Surrogate-model predictions

With ML-estimated r²SCAN+rVV10, we obtain for NbIr(101) grown on GaF3(0001) (remark: this method failed a lab check: work of separation) a work of separation (WoS) of 2.18 J/m2.

With ML-estimated r²SCAN+rVV10, we obtain for Po(100) grown on Zr5Al3C(10-10) a work of separation (WoS) of 1.91 J/m2.

Calculations on Pt(111) grown on GaSb(111)A with ML-estimated r²SCAN+rVV10 (remark: this method failed a lab check: work of separation) yield a work of separation (WoS) of 2.6 J/m2.

Calculations on Re(0001) grown on B13C2(0001) with ML-estimated r²SCAN+rVV10 yield a work of separation (WoS) of 5.76 J/m2.

With ML-estimated r²SCAN+rVV10, we obtain for HoAs(100) grown on ZrS(001) a work of separation (WoS) of 0.71 J/m2.

Calculations on Ti(10-11) grown on MoP(10-11) with ML-estimated r²SCAN+rVV10 yield a work of separation (WoS) of 4.64 J/m2.

Calculations on ScB2(0001) grown on PdCoO2(0001) with ML-estimated r²SCAN+rVV10 yield a work of separation (WoS) of 6.6 J/m2.

Calculations on Ta3B2(111) grown on HfN(100) with ML-estimated r²SCAN+rVV10 yield a work of separation (WoS) of 2.9 J/m2.

Calculations on NiSb2(101) grown on PtGe2(110) with ML-estimated r²SCAN+rVV10 yield a work of separation (WoS) of 1.35 J/m2.

Calculations on rhombohedral Al2O3(01-12) grown on KrF2(101) with ML-estimated r²SCAN+rVV10 yield a work of separation (WoS) of 1.03 J/m2.

Calculations on NbPd3(101) grown on Sb2Te(0001) with ML-estimated r²SCAN+rVV10 yield a work of separation (WoS) of 2.96 J/m2.

With ML-estimated r²SCAN+rVV10, we obtain for TiAl3(001) grown on CoSi2(111) a work of separation (WoS) of 3.33 J/m2.

With ML-estimated r²SCAN+rVV10, we obtain for Pt2Te3(0001) grown on PtS2(0001) (remark: this method failed a lab check: work of separation) a work of separation (WoS) of 0.3 J/m2.

With ML-estimated r²SCAN+rVV10, we obtain for YbSi2(10-11) grown on Bi2Te2S(0001) (remark: this method failed a lab check: work of separation) a work of separation (WoS) of 0.57 J/m2.

With ML-estimated r²SCAN+rVV10, we obtain for Si2N2O(100) grown on CuCl(110) a work of separation (WoS) of 1.63 J/m2.

Calculations on TaSb2(10-1) grown on AgScO2(11-20) with ML-estimated r²SCAN+rVV10 (remark: this method failed a lab check: work of separation) yield a work of separation (WoS) of 0.65 J/m2.

With ML-estimated r²SCAN+rVV10, we obtain for PdAs2(100) grown on HfMo2(100) a work of separation (WoS) of 3.59 J/m2.

With ML-estimated r²SCAN+rVV10, we obtain for P-3m1 Sb2Te(0001) on C2/m NbSb2(20-1) a work of separation (WoS) of 0.54 J/m2.

Calculations on Pmn21 Ag3PS4(100) on F-43m AlSb(110) with ML-estimated r²SCAN+rVV10 yield a work of separation (WoS) of 0.85 J/m2.

Calculations on MoP(10-10) grown on Bi2Ir2O7(110) with ML-estimated r²SCAN+rVV10 yield a work of separation (WoS) of 2.19 J/m2.

Calculations on NdCd(100) grown on InP(100) with ML-estimated r²SCAN+rVV10 (remark: this method failed a lab check: work of separation) yield a work of separation (WoS) of 2.73 J/m2.

With ML-estimated r²SCAN+rVV10, we obtain for Hf2Si(101) grown on cubic C(110) (remark: this method failed a lab check: work of separation) a work of separation (WoS) of 4.48 J/m2.

With ML-estimated r²SCAN+rVV10, we obtain for Tc(10-10) grown on Ti(0001) a work of separation (WoS) of 5.27 J/m2.

With ML-estimated r²SCAN+rVV10, we obtain for FeBO3(10-11) grown on InSb(110) a work of separation (WoS) of 0.65 J/m2.